These calculated values have been blurred a little, so none is exact

According to approximate HSE06, the nearest-neighbour configuration of O on the N sublattice and the C_Si substitutional defect in β-Si3N4 (space group P63/m) (remark: the host may rearrange around O_N(0)) has a binding energy of the neutral pair of 2.75 eV.
At the approximate HSE06 level, a nearest-neighbor pair of interstitial K and Mg at a Si site in low quartz (SiO2) (remark: the host may rearrange around Mg_Si–K_i(+1); Mg_Si–K_i(+1) may not be converged; the host may rearrange around Mg_Si(0)) shows a pair binding energy (Mg_Si(0) + K_i(+1) → Mg_Si–K_i(+1)) of 2.32 eV.